Within ML-r2SCAN + spin-orbit coupling, Rh<sub>3</sub>CsK<sub>2</sub>F<sub>12</sub> (P2<sub>1</sub>) is found to have a SOC-corrected r2SCAN band gap of 1.36 eV. Zr2Sn10Sb6Se27 (Cmc21) was studied in ML-r2SCAN + spin-orbit coupling, where its SOC-corrected r2SCAN band gap equals 0.46 eV. KLiPbF6 (P312) was studied in ML-r2SCAN + spin-orbit coupling, where its SOC-corrected r2SCAN band gap equals 4.31 eV. ZnCaNa<sub>2</sub>Sb<sub>2</sub> (P2<sub>1</sub>) was studied in ML-r2SCAN + spin-orbit coupling, where its SOC-corrected r2SCAN band gap equals 0.77 eV. AgYOSe (Pcca) was studied in ML-r2SCAN + spin-orbit coupling, where its SOC-corrected r2SCAN band gap equals 1.86 eV. CsNaIn4Pb2Cl16 (C2) was studied in ML-r2SCAN + spin-orbit coupling, where its SOC-corrected r2SCAN band gap equals 3.17 eV. Within ML-r2SCAN + spin-orbit coupling, C16H26O2S2 (P-1) is found to have a SOC-corrected r2SCAN band gap of 3.69 eV. Hf<sub>3</sub>Te<sub>2</sub>O<sub>12</sub> (Ia-3d) was studied in ML-r2SCAN + spin-orbit coupling, where its SOC-corrected r2SCAN band gap equals 3.42 eV. Within ML-r2SCAN + spin-orbit coupling, C11H15N5S (P-1) is found to have a SOC-corrected r2SCAN band gap of 3.03 eV. TaUNaS<sub>6</sub> (P312) was studied in ML-r2SCAN + spin-orbit coupling, where its SOC-corrected r2SCAN band gap equals 0.79 eV. Within ML-r2SCAN + spin-orbit coupling, TiSe<sub>4</sub>O<sub>10</sub> (P2<sub>1</sub>/c) is found to have a SOC-corrected r2SCAN band gap of 2.83 eV. Within ML-r2SCAN + spin-orbit coupling, Ga<sub>2</sub>BaSe<sub>2</sub>S<sub>2</sub> (Cccm) is found to have a SOC-corrected r2SCAN band gap of 2.63 eV.